Estimated by a model fitted to DFT

Calculations on YIr2(110) (Fd-3m)/titanium aluminum carbide 312 (0001) (P63/mmc) with estimated r2SCAN+rVV10 yield an interfacial work of separation of 4.8 J m⁻².
With estimated r2SCAN+rVV10, we obtain for ThRh3(100) (Pm-3m)/vanadium diboride (10-12) (P6/mmm) an interfacial work of separation of 5.6 J m⁻².
Calculations on Pm-3m TbHg(100) on Fm-3m CoSi2(111) with estimated r2SCAN+rVV10 yield an interfacial work of separation of 3.3 J m⁻².
With estimated r2SCAN+rVV10, we obtain for SmSI(0001) (R-3m)/lead titanate (210) (P4mm) an interfacial work of separation of 0.3 J m⁻².
With estimated r2SCAN+rVV10, we obtain for a Cu3Au(111)/lanthanum oxybromide (001) (matlockite type) stack (remark: this method failed a lab check: a work of adhesion's change between two substrates) an interfacial work of separation of 0.4 J m⁻².
With estimated r2SCAN+rVV10, we obtain for FeCo(110) (Pm-3m)/magnesium selenide (100) (Fm-3m) (remark: this method failed a lab check: work of separation) an interfacial work of separation of 1.3 J m⁻².
With estimated r2SCAN+rVV10, we obtain for NbGa3(001) (I4/mmm)/dimolybdenum nitride (101) (I41/amd) an interfacial work of separation of 4 J m⁻².
With estimated r2SCAN+rVV10, we obtain for TaNi2(110) (I4/mmm)/cadmium diphosphide (100) (Pna21) (remark: this method failed a lab check: work of separation) an interfacial work of separation of 2 J m⁻².
Calculations on lanthanum monosulfide (100) (Fm-3m)/Co2MnSi(111) (Fm-3m) with estimated r2SCAN+rVV10 yield an interfacial work of separation of 2.3 J m⁻².
With estimated r2SCAN+rVV10, we obtain for NaInSe2(01-12) (R-3m)/Li2CeP2(0001) (P-3m1) an interfacial work of separation of 0.4 J m⁻².
Calculations on P63/mcm Nb5N6(0001) on Pmmn TaNi3(010) with estimated r2SCAN+rVV10 yield an interfacial work of separation of 3.4 J m⁻².
With estimated r2SCAN+rVV10, we obtain for MgPd(110) (Pm-3m)/germanium dioxide (10-10) (P3121) (remark: this method failed a lab check: work of separation) an interfacial work of separation of 3 J m⁻².
Calculations on CuAu(101) on TaN(001) (rock salt structure) with estimated r2SCAN+rVV10 (remark: this method has passed no lab check, and failed one on pairs that react) yield an interfacial work of separation of 2.2 J m⁻².
With estimated r2SCAN+rVV10, we obtain for I4/mcm SrS2(001) on Fd-3m ZnCr2O4(100) an interfacial work of separation of 2.1 J m⁻².
Calculations on P63/mmc Mg(0001) on C2/m TiO(201) with estimated r2SCAN+rVV10 yield an interfacial work of separation of 1.5 J m⁻².
With estimated r2SCAN+rVV10, we obtain for Pm-3m TmTl(111) on Fm-3m Pd(100) an interfacial work of separation of 3.9 J m⁻².
Calculations on cobalt monosilicide (100) (P213)/copper aluminum disulfide (110) (I-42d) with estimated r2SCAN+rVV10 (remark: this method failed a lab check: work of separation) yield an interfacial work of separation of 1.2 J m⁻².
Calculations on I4/m Nb21S8(100) on I4/mmm VNi3(001) with estimated r2SCAN+rVV10 yield an interfacial work of separation of 4 J m⁻².
With estimated r2SCAN+rVV10, we obtain for hafnium disilicide (001) (Cmcm)/titanium disilicide (010) (Cmcm) an interfacial work of separation of 3.2 J m⁻².
With estimated r2SCAN+rVV10, we obtain for osmium(10-10) (P63/mmc)/indium arsenide (110) (F-43m) (remark: this method failed a lab check: work of separation) an interfacial work of separation of 2.4 J m⁻².
Calculations on NdMg2(111) (Fd-3m)/MgAg(100) (Pm-3m) with estimated r2SCAN+rVV10 yield an interfacial work of separation of 1.9 J m⁻².
Calculations on Ir3Ge7(110) (Im-3m)/NiMnSb(100) (F-43m) with estimated r2SCAN+rVV10 yield an interfacial work of separation of 2.7 J m⁻².
Calculations on Pm-3m ScF3(110) on Pm-3m BaSnO3(100) with estimated r2SCAN+rVV10 yield an interfacial work of separation of 0.9 J m⁻².
Calculations on zirconium disilicide (021) (Cmcm)/ScPd3(110) (Pm-3m) with estimated r2SCAN+rVV10 yield an interfacial work of separation of 3.7 J m⁻².
Calculations on iridium(100) (Fm-3m)/KLaTe2(01-12) (R-3m) with estimated r2SCAN+rVV10 (remark: this method failed a lab check: work of separation) yield an interfacial work of separation of 2.2 J m⁻².
Calculations on HoRh(110) (Pm-3m)/nickel monoaluminide (110) (Pm-3m) with estimated r2SCAN+rVV10 yield an interfacial work of separation of 3 J m⁻².
Calculations on a barium(110)/molybdenum monocarbide (10−11) (tungsten carbide type) stack with estimated r2SCAN+rVV10 (remark: this method has passed no lab check, and failed one on pairs that react) yield an interfacial work of separation of 1.8 J m⁻².
Calculations on sodium(111) (Im-3m)/Mg4Nb2O9(0001) (P-3c1) with estimated r2SCAN+rVV10 (remark: this method failed a lab check: work of separation) yield an interfacial work of separation of 0.9 J m⁻².
With estimated r2SCAN+rVV10, we obtain for iron(110) (Im-3m)/Zn2PN3(100) (Cmc21) (remark: this method failed a lab check: work of separation) an interfacial work of separation of 1.9 J m⁻².
With estimated r2SCAN+rVV10, we obtain for a ruthenium(0001)/molybdenum disilicide (101) (molybdenum disilicide type) stack (remark: this method has passed no lab check, and failed one on pairs that react) an interfacial work of separation of 4.6 J m⁻².
Calculations on titanium dioxide (100) (P42/mnm)/barium zinc oxysulfide (110) (Cmcm) with estimated r2SCAN+rVV10 yield an interfacial work of separation of 1.2 J m⁻².
Calculations on titanium(10-11) (P63/mmc)/LuPd(100) (Pm-3m) with estimated r2SCAN+rVV10 yield an interfacial work of separation of 3.6 J m⁻².